Surrogate-model predictions

- α-Al2O3, La on the Al sublattice paired with substitutional Li on the Al site at nearest-neighbour distance: ML-predicted HSE06 E_B (neutral) 1.46 eV
- monoclinic HfO2, Na at a Hf site paired with Se in place of one O atom: ML-estimated HSE06 fixed-charge binding energy for Na_Hf(-1) + Se_O(+2) → Na_Hf–Se_O(+1) 3.89 eV
- zinc-blende GaAs, W on the Ga sublattice in the first coordination shell of substitutional In on the Ga site: estimated HSE06 (remark: shallow levels aren't counted) +1/0 ionization level above the VBM 1.01 eV
- ZB InP, Mg replacing an In atom paired with a Ni_i interstitial: estimated HSE06 binding energy associated with Mg_In(-1) + Ni_i(+2) → Mg_In–Ni_i(+1) 0.91 eV